Estimated by a model fitted to DFT

Within ML-estimated r²SCAN+rVV10, a film of Fm3̄m TiC(100) on I4/mmm Ca₄As₂O(001) (remark: this method failed a lab check: work of separation) is found to have a work of separation of 0.8 J/m².

Within ML-estimated r²SCAN+rVV10, a film of Pnma ZrGe(001) on Cmc2₁ MoP₂(010) is found to have a work of separation of 1.72 J/m².

Within ML-estimated r²SCAN+rVV10, a film of P4/nmm InBi(001) on I4₁/amd Mo₂N(101) is found to have a work of separation of 2.2 J/m².

Within ML-estimated r²SCAN+rVV10, Fm-3m Li3Sb(110) on R-3m RbLaSe2(10-14) is found to have a work of separation of 0.74 J/m².

Fm-3m NaCl(100) on Cmc21 Rb2Se3(010) was studied in ML-estimated r²SCAN+rVV10, where its work of separation equals 0.28 J/m².

Within ML-estimated r²SCAN+rVV10, a film of P3̄1c Ti₃O(0001) on Pm3̄m RuAl(100) is found to have a work of separation of 6.54 J/m².

Within ML-estimated r²SCAN+rVV10, a film of Fd3̄m MgAl₂O₄(100) on Pa3̄ RuS₂(100) is found to have a work of separation of 1.57 J/m².

Within ML-estimated r²SCAN+rVV10, a film of Imma BaAg₂(011) on Im3̄m Mo(100) is found to have a work of separation of 2.11 J/m².

the Bi(0001)/B-terminated aluminium diboride-structured MgB₂(0001) interface was studied in ML-estimated r²SCAN+rVV10 (remark: this method has passed no lab check, and failed one on pairs that react), where its work of separation equals 1.38 J/m².

Pm-3m YMg(100) on Fm-3m La(100) was studied in ML-estimated r²SCAN+rVV10, where its work of separation equals 2.04 J/m².

Within ML-estimated r²SCAN+rVV10, I41/amd Sn(100) on Pnma K2SO4(100) (remark: this method failed a lab check: work of separation) is found to have a work of separation of 0.2 J/m².

a film of I4/mmm In(110) on P4₃2₁2 ZnP₂(001) was studied in ML-estimated r²SCAN+rVV10 (remark: this method failed a lab check: work of separation), where its work of separation equals 0.74 J/m².

a film of Pm3̄m SmRh(110) on P6₃mc CdSe(112̄0) was studied in ML-estimated r²SCAN+rVV10 (remark: this method failed a lab check: work of separation), where its work of separation equals 1.48 J/m².

a film of Pm3̄m CsAu(110) on F4̄3m AlSb(110) was studied in ML-estimated r²SCAN+rVV10, where its work of separation equals 0.69 J/m².

Within ML-estimated r²SCAN+rVV10, a film of Pm3̄m TiIr₃(110) on P4₂/nmc Nb₄O₅(100) is found to have a work of separation of 4.6 J/m².

Within ML-estimated r²SCAN+rVV10, a film of I4/mcm Pt₃Ge(101) on Fm3̄m Co₂MnGa(110) is found to have a work of separation of 3.73 J/m².

Within ML-estimated r²SCAN+rVV10, P6/mmm TaB2(0001) on R-3m SrCeN2(10-14) (remark: this method failed a lab check: work of separation) is found to have a work of separation of 2.12 J/m².

a film of P4̄m2 Ga₂AsP(100) [zincblende (110)] on P2₁/m TiS₃(001) was studied in ML-estimated r²SCAN+rVV10, where its work of separation equals 0.25 J/m².

a film of R3̄c Ni₃C(112̄3) on P6₃/mmc ScTe(101̄1) was studied in ML-estimated r²SCAN+rVV10, where its work of separation equals 2.9 J/m².

Within ML-estimated r²SCAN+rVV10, a film of P6/mmm YCu₅(0001) on F4̄3m CuI(100) (remark: this method failed a lab check: work of separation) is found to have a work of separation of 1.08 J/m².

Within ML-estimated r²SCAN+rVV10, a film of P6₃/mcm Ti₅Si₃(0001) on Fm3̄m Rb₂PbCl₆(111) (remark: this method failed a lab check: work of separation) is found to have a work of separation of 2.86 J/m².

Within ML-estimated r²SCAN+rVV10, a film of Pm3̄m YPt₃(100) on P6₃/mmc Co(101̄1) is found to have a work of separation of 3.86 J/m².

Within ML-estimated r²SCAN+rVV10, a film of Im3̄m Fe(110) on Fm3̄m KCl(110) (remark: this method failed a lab check: work of separation) is found to have a work of separation of 0.45 J/m².

Within ML-estimated r²SCAN+rVV10, a film of F4̄3m ZnS(110) on Pnma GdGaO₃(110) is found to have a work of separation of 0.69 J/m².

a film of P6/mmm TaB₂(101̄1) on P4mm PbTiO₃(100) was studied in ML-estimated r²SCAN+rVV10 (remark: this method failed a lab check: work of separation), where its work of separation equals 1.51 J/m².

Within ML-estimated r²SCAN+rVV10, a film of P2₁2₁2 Pd₇Se₄(010) on P4/mmm CoPt(001) is found to have a work of separation of 3.26 J/m².

Within ML-estimated r²SCAN+rVV10, a film of Aem2 Bi₂TeO₅(100) on I4̄2m Cu₂WS₄(001) is found to have a work of separation of 0.28 J/m².

a film of Pnma Sb₂S₃(101) on I4₁/a SrWO₄(001) was studied in ML-estimated r²SCAN+rVV10, where its work of separation equals 0.27 J/m².

a film of Pm3̄m ScPt(111) on Fm3̄m Ni(100) was studied in ML-estimated r²SCAN+rVV10, where its work of separation equals 3.74 J/m².

a film of P3̄1c Ti₆O(0001) on I4/mmm In(101) was studied in ML-estimated r²SCAN+rVV10, where its work of separation equals 2.76 J/m².

a film of Pca2₁ HfO₂(210) on R3̄c InF₃(011̄2) was studied in ML-estimated r²SCAN+rVV10, where its work of separation equals 1.63 J/m².

Within ML-estimated r²SCAN+rVV10, a film of Im3̄m W(110) on Fm3̄m PbSe(100) (remark: this method failed a lab check: work of separation) is found to have a work of separation of 2.46 J/m².